Estimates from a network trained on simulations for known or invented materials

With ML-HSE06 + spin-orbit coupling, we obtain for GaAs0.5P0.5/In0.3125Ga0.6875P grown on In0.125Ga0.875As(001) (remark: this method failed a lab check) a valence band offset Ev(GaAs0.5P0.5) − Ev(In0.3125Ga0.6875P) of 0.2 eV.

Calculations on MgS0.3125Te0.6875/Hg0.5Zn0.0625Cd0.4375Te grown on Zn0.3125Mg0.6875Te(001) with ML-HSE06 + spin-orbit coupling (remark: this method failed a lab check) yield a valence band offset Ev(MgS0.3125Te0.6875) − Ev(Hg0.5Zn0.0625Cd0.4375Te) of -1.0 eV.

With ML-HSE06 + spin-orbit coupling, we obtain for In0.25Ga0.75As0.1875Sb0.8125/In0.6875Al0.1875Ga0.125As0.5P0.5 grown on CdSe0.8125Te0.1875(110) (remark: this method failed a lab check) a valence band offset Ev(In0.25Ga0.75As0.1875Sb0.8125) − Ev(In0.6875Al0.1875Ga0.125As0.5P0.5) of 0.7 eV.

Calculations on In0.9375Ga0.0625As/Hg0.0625Cd0.9375S0.8125Se0.0625Te0.125 grown on GaSb(001) with ML-HSE06 + spin-orbit coupling (remark: this method failed a lab check) yield a valence band offset Ev(In0.9375Ga0.0625As) − Ev(Hg0.0625Cd0.9375S0.8125Se0.0625Te0.125) of 0.7 eV.

Calculations on Al0.5625Ga0.4375As0.9375P0.0625/Al0.0625Ga0.9375P0.6875Sb0.3125 grown on GaAs(110) with ML-HSE06 + spin-orbit coupling (remark: this method failed a lab check) yield a valence band offset Ev(Al0.5625Ga0.4375As0.9375P0.0625) − Ev(Al0.0625Ga0.9375P0.6875Sb0.3125) of -0.5 eV.

With ML-HSE06 + spin-orbit coupling, we obtain for GaSb/In0.375Al0.375Ga0.25P grown on GaAs(001) (remark: this method failed a lab check) a valence band offset Ev(GaSb) − Ev(In0.375Al0.375Ga0.25P) of 1.8 eV.

With ML-HSE06 + spin-orbit coupling, we obtain for In0.3125Al0.6875Sb/InAs0.8125Sb0.1875 grown on In0.625Al0.375As(001) (remark: this method failed a lab check) a valence band offset Ev(In0.3125Al0.6875Sb) − Ev(InAs0.8125Sb0.1875) of 0.3 eV.

Calculations on Zn0.25Mg0.75Se/AlP grown on InP(001) with ML-HSE06 + spin-orbit coupling (remark: this method failed a lab check) yield a valence band offset Ev(Zn0.25Mg0.75Se) − Ev(AlP) of -1.0 eV.

Calculations on Al0.75Ga0.25N/In0.125Al0.625Ga0.25N grown on Al0.25Ga0.75N(0001) with ML-HSE06 + spin-orbit coupling (remark: this method failed a lab check) yield a valence band offset Ev(Al0.75Ga0.25N) − Ev(In0.125Al0.625Ga0.25N) of -0.2 eV.

With ML-HSE06 + spin-orbit coupling, we obtain for In0.25Ga0.75Sb/InAs0.9375Sb0.0625 grown on In0.125Al0.875Sb(001) (remark: this method failed a lab check) a valence band offset Ev(In0.25Ga0.75Sb) − Ev(InAs0.9375Sb0.0625) of 0.4 eV.

With ML-HSE06 + spin-orbit coupling, we obtain for CdSe0.0625Te0.9375/CdTe grown on CdTe(001) (remark: this method failed a lab check) a valence band offset Ev(CdSe0.0625Te0.9375) − Ev(CdTe) of 0.0 eV.

Calculations on In0.625Al0.3125Ga0.0625As0.75P0.25/AlSb grown on GaSb(001) with ML-HSE06 + spin-orbit coupling (remark: this method failed a lab check) yield a valence band offset Ev(In0.625Al0.3125Ga0.0625As0.75P0.25) − Ev(AlSb) of -0.3 eV.

Calculations on GaSb/In0.9375Ga0.0625As0.8125P0.1875 on InP(001) with ML-HSE06 + spin-orbit coupling (remark: this method failed a lab check) yield a valence band offset Ev(GaSb) − Ev(In0.9375Ga0.0625As0.8125P0.1875) of 0.8 eV.

Calculations on Al0.0625Ga0.9375As0.625P0.375/Al0.375Ga0.625As0.5P0.5 on GaAs(001) with ML-HSE06 + spin-orbit coupling (remark: this method failed a lab check) yield a valence band offset Ev(Al0.0625Ga0.9375As0.625P0.375) − Ev(Al0.375Ga0.625As0.5P0.5) of 0.2 eV.

With ML-HSE06 + spin-orbit coupling, we obtain for In0.4375Ga0.5625As0.625P0.375/In0.25Al0.75As0.75P0.25 grown on GaAs(001) (remark: this method failed a lab check) a valence band offset Ev(In0.4375Ga0.5625As0.625P0.375) − Ev(In0.25Al0.75As0.75P0.25) of 0.4 eV.

Calculations on CdSe0.1875Te0.8125/ZnTe grown on InAs(001) with ML-HSE06 + spin-orbit coupling (remark: this method failed a lab check) yield a valence band offset Ev(CdSe0.1875Te0.8125) − Ev(ZnTe) of 0.1 eV.

Calculations on InAs0.125P0.875/ZnSe0.6875Te0.3125 grown on GaSb(001) with ML-HSE06 + spin-orbit coupling (remark: this method failed a lab check) yield a valence band offset Ev(InAs0.125P0.875) − Ev(ZnSe0.6875Te0.3125) of 0.0 eV.

With ML-HSE06 + spin-orbit coupling, we obtain for In0.25Al0.1875Ga0.5625As/In0.25Al0.75As grown on GaAs(001) (remark: this method failed a lab check) a valence band offset Ev(In0.25Al0.1875Ga0.5625As) − Ev(In0.25Al0.75As) of 0.3 eV.

With ML-HSE06 + spin-orbit coupling, we obtain for GaAs/In0.8125Al0.1875P on AlAs(001) (remark: this method failed a lab check) a valence band offset Ev(GaAs) − Ev(In0.8125Al0.1875P) of 0.5 eV.

With ML-HSE06 + spin-orbit coupling, we obtain for ZnSe/Si0.90625Sn0.09375 on Si0.5Ge0.5(001) (remark: this method failed a lab check) a valence band offset Ev(ZnSe) − Ev(Si0.90625Sn0.09375) of -0.9 eV.

With ML-HSE06 + spin-orbit coupling, we obtain for CdSe0.1875Te0.8125/Hg0.6875Cd0.3125Te grown on InAs(001) (remark: this method failed a lab check) a valence band offset Ev(CdSe0.1875Te0.8125) − Ev(Hg0.6875Cd0.3125Te) of -0.5 eV.

With ML-HSE06 + spin-orbit coupling, we obtain for AlP0.625Sb0.375/In0.5625Al0.4375P grown on AlP(001) (remark: this method failed a lab check) a valence band offset Ev(AlP0.625Sb0.375) − Ev(In0.5625Al0.4375P) of 0.7 eV.

Calculations on In0.4375Al0.125Ga0.4375As/In0.0625Al0.9375Sb on GaSb(001) with ML-HSE06 + spin-orbit coupling (remark: this method failed a lab check) yield a valence band offset Ev(In0.4375Al0.125Ga0.4375As) − Ev(In0.0625Al0.9375Sb) of -0.1 eV.

Calculations on In0.375Ga0.625As/AlAs0.1875Sb0.8125 on In0.25Al0.75As(001) with ML-HSE06 + spin-orbit coupling (remark: this method failed a lab check) yield a valence band offset Ev(In0.375Ga0.625As) − Ev(AlAs0.1875Sb0.8125) of -0.4 eV.